Estimated by a model fitted to DFT

Formula & Functional & Remark & Result \\
\hline
magnesium iodide (0001) [P-3m1] on bismuth selenide (0001) [R-3m] & ML-predicted r²SCAN+rVV10 & - & ideal work of separation (W$_{sep}$) 0.23 J/m2 \\
zirconium monosulfide (001) [P4/nmm] on zinc sulfide (10-10) [P6$_{3}$mc] & ML-predicted r²SCAN+rVV10 & this method failed a lab check: work of separation & ideal work of separation (W$_{sep}$) 0.52 J/m2 \\
trinickel boride (010) [Pnma] on Cu$_{6}$Sn$_{5}$(110) [C2/c] & ML-predicted r²SCAN+rVV10 & - & ideal work of separation (W$_{sep}$) 3.71 J/m2 \\
Cmc21 BaMgF4(010) on I-42d CdSnP2(110) & ML-predicted r²SCAN+rVV10 & - & ideal work of separation (W$_{sep}$) 0.57 J/m2 \\
Fm-3m Ca(100) on F-43m AlP(110) & ML-predicted r²SCAN+rVV10 & this method failed a lab check: work of separation & ideal work of separation (W$_{sep}$) 1.4 J/m2 \\
P42/mnm V8N(110) on P63/mmc RhTe(10-10) & ML-predicted r²SCAN+rVV10 & - & ideal work of separation (W$_{sep}$) 3.4 J/m2 \\
rhodium(100) [Fm-3m] on Sr$_{4}$As$_{2}$O(001) [I4/mmm] & ML-predicted r²SCAN+rVV10 & this method failed a lab check: work of separation & ideal work of separation (W$_{sep}$) 1.89 J/m2 \\
cesium auride (110) [Pm-3m] on titanium dioxide (101) [I4$_{1}$/amd] & ML-predicted r²SCAN+rVV10 & - & ideal work of separation (W$_{sep}$) 0.49 J/m2 \\
Co$_{2}$MnSi(110) [Fm-3m] on PrCd(100) [Pm-3m] & ML-predicted r²SCAN+rVV10 & - & ideal work of separation (W$_{sep}$) 3.2 J/m2 \\
diiridium phosphide (100) [Fm-3m] on platinum manganese (001) [P4/mmm] & ML-predicted r²SCAN+rVV10 & - & ideal work of separation (W$_{sep}$) 6.29 J/m2 \\
Pm-3m NdB6(111) on P21/c MoO2(10-1) & ML-predicted r²SCAN+rVV10 & - & ideal work of separation (W$_{sep}$) 1.82 J/m2 \\
hafnium pentatelluride (010) [Cmcm] on VNi$_{3}$(001) [I4/mmm] & ML-predicted r²SCAN+rVV10 & - & ideal work of separation (W$_{sep}$) 1.73 J/m2 \\
Pm-3m Ti3InN(111) on P63/mcm Nb5N6(0001) & ML-predicted r²SCAN+rVV10 & - & ideal work of separation (W$_{sep}$) 2.4 J/m2 \\
tungsten diselenide (0001) [P6$_{3}$/mmc] on hafnium oxide (010) [Pbca] & ML-predicted r²SCAN+rVV10 & - & ideal work of separation (W$_{sep}$) 0.34 J/m2 \\
copper dialuminide (110) [I4/mcm] on LiAlGe(110) [F-43m] & ML-predicted r²SCAN+rVV10 & this method failed a lab check: work of separation & ideal work of separation (W$_{sep}$) 1.47 J/m2 \\
hafnium(0001) on an yttrium orthovanadate (110) (zircon structure) substrate & ML-predicted r²SCAN+rVV10 & this method failed a lab check: a work of adhesion's change between two substrates & separation work 2.6 J/m2 \\
Ca$_{2}$AsI(10-11) [R-3m] on RbNdSe$_{2}$(0001) [R-3m] & ML-predicted r²SCAN+rVV10 & - & ideal work of separation (W$_{sep}$) 0.28 J/m2 \\
yttrium antimonide (100) [Fm-3m] on Ti$_{2}$GaN(10-11) [P6$_{3}$/mmc] & ML-predicted r²SCAN+rVV10 & - & ideal work of separation (W$_{sep}$) 1.45 J/m2 \\
nickel monoaluminide (110) on an iridium monosilicide (011) (MnP structure) substrate & ML-predicted r²SCAN+rVV10 & this method has passed no lab check, and failed one on pairs that react & separation work 2.92 J/m2 \\
VIr$_{3}$(110) [Pm-3m] on TiRe(110) [Pm-3m] & ML-predicted r²SCAN+rVV10 & - & ideal work of separation (W$_{sep}$) 5.73 J/m2 \\
cobalt(0001) on a strontium fluoride (111) (fluorite structure) substrate & ML-predicted r²SCAN+rVV10 & this method failed a lab check: a work of adhesion's change between two substrates & separation work 0.47 J/m2 \\
titanium aluminum carbide 312 (0001) [P6$_{3}$/mmc] on copper gallium sulfide (101) [I-42d] & ML-predicted r²SCAN+rVV10 & this method failed a lab check: work of separation & ideal work of separation (W$_{sep}$) 3.22 J/m2 \\
gallium germanium telluride (0001) [R-3m] on SrZn$_{2}$P$_{2}$(0001) [P-3m1] & ML-predicted r²SCAN+rVV10 & - & ideal work of separation (W$_{sep}$) 0.5 J/m2 \\
titanium(10-10) [P6$_{3}$/mmc] on SrSn$_{2}$As$_{2}$(0001) [R-3m] & ML-predicted r²SCAN+rVV10 & - & ideal work of separation (W$_{sep}$) 2.31 J/m2 \\